Estimates, from a fitted model

Each compound, then its ML-estimated ε_0
Ca$_{2}$ZnMoO$_{6}$ (C2/m) 27
Li3.12P0.8Ta0.2O4 (Pnma) 6.8
Al$_{0.9}$Ga$_{0.1}$N 9
double perovskite Nd$_{2}$MnNiO$_{6}$ 18
Na$_{3}$GaV$_{2}$O$_{8}$ 8
Ba$_{3}$RuSeO$_{8}$ 14
SrZr(TiO3)3 49
Al(LaO$_{2}$)$_{3}$ 17
KHg$_{3}$Cl$_{7}$ 12
H$_{2}$Se$_{13}$Ti$_{6}$ 27
Cd$_{0.95}$Zn$_{0.05}$Se 10
Ru$_{0.8}$Pr$_{1.2}$O$_{3}$ 24
Ag2Ca3Ge6O16 10
EuGdLi$_{4}$O$_{5}$ 16
Ba$_{3}$FeHO$_{4}$ 18
AgSc(SeO$_{4}$)$_{2}$ (C2/m) 10
Gd$_{4}$Tl$_{2}$S$_{9}$ 19
NaRb$_{3}$Cr$_{2}$O$_{8}$ 7.2
YbYO$_{3}$ 19
Sc$_{2}$CuSnS$_{6}$ 16
RbGaP$_{2}$O$_{7}$ 6.9
Li4Sn3B4S13 11
TaGaTiO$_{6}$ 36
DyNiO3 22